A machine-learned model estimated all of the following values to approximate the stated functional; they are not calculations or measurements. Some random noise has been added.

Checked the estimated r2SCAN solute segregation energy (energy with the dopant at its preferred interface site less that with it in the semiconductor) for an interstitial Ag atom located at the Ge(110)/NbGe2 boundary (remark: an idealized interface) and got -2.3 eV.
For a system consisting of germanium containing an interstitial N atom and a single Te atom replacing Ge as nearest neighbours, the estimated HSE06 pair stabilization energy (energy saved by combining two neutral defects into a neutral complex) is 1.33 eV.
In this work, the dopant segregation energy for the TiPdGe (relaxed from COD 8102974)/Si(001) interface with an interstitial vanadium atom (remark: an idealized interface) at the estimated r2SCAN level is about -2.8 eV.
The estimated HSE06 number for the incremental binding energy (separate cluster and interstitial minus the combined complex, all neutral) of germanium containing the Co interstitial attached to the SbV cluster is 3.91 eV.
The value we adopt for the estimated HSE06 capture energy (drop in energy on adding one neutral interstitial to the neutral cluster) of interstitial Pd added to a vacancy decorated with one As on adjacent substitutional sites in Ge (Fd-3m) is about 2.88 eV.
The short answer is that the estimated HSE06 binding energy (energy released when two neutral defects form a neutral pair) for one Al atom in place of a host Cd atom as a nearest neighbour of Cl at a site normally held by Te in CdTe (F-43m) is about 0.16 eV.
With estimated HSE06, the neutral-state binding energy for a defect pair in GeO2 (P42/mnm) with the Pd interstitial next to Sr at a site normally held by Ge is 5.4 eV.
The estimated r2SCAN number for the relaxed work of separation (impurity left on the energetically preferred surface) of the CuAu(101)/SiC(11-20) (4H structure) stack with H impurities at 6.5e14 cm⁻² between the layers (remark: not checked against measurements) is 1.0 J/m2.
Estimated r2SCAN bulk-to-interface segregation energy for interstitial Ni at the buried interface of Sb-covered Si(111) (remark: an idealized interface): -0.87 eV.
Based on estimated HSE06, the defect binding energy (pair and separate parts all uncharged, positive means bound) for an extra O atom between lattice sites with a single Ti atom replacing C as its nearest neighbour in C is estimated at about 2.94 eV.
We consider a pair of adjacent defects in SiGe (F-43m) comprising Zr on the Ge sublattice and interstitial Al, for which the estimated HSE06 pair stabilization energy (energy saved by combining two neutral defects into a neutral complex) is about 3.3 eV.
The table lists the estimated HSE06 neutral-pair binding energy (positive when the pair is more stable than its separate neutral parts) for the 1NN complex of La at a site normally held by Ge with a single C interstitial in germanium as 2.30 eV.
